Bi3 Cu6 Sb1 Se12 (space group P6_3/mmc, no. 194); ML-r2SCAN+rVV10; spin polarisation at Fermi level: 5 %
Au1 Ga5 Ru4 (space group P4/mmm, no. 123); ML-r2SCAN meta-GGA; daylight through a 10 nm film: 32.4 %
Cd1 I6 U1 (space group C2, no. 5); ML-r2SCAN+rVV10 shifted to the HSE06 gap; onset of direct absorption at 10 per μm: 3.36 eV
Au4 Ga3 Ir1 Mg2 (space group P-4m2, no. 115); ML-r2SCAN meta-GGA; width of hyperbolic range: 0.000 eV